# A fitted model's guesses for materials that may not exist (not first-principles results)

With ML-r²SCAN+rVV10, we obtain for amorphous Ge<sub>3</sub>Te<sub>24</sub>Se<sub>73</sub> (at.%) (remark: a learned potential made the glass) a Young modulus of 14 GPa.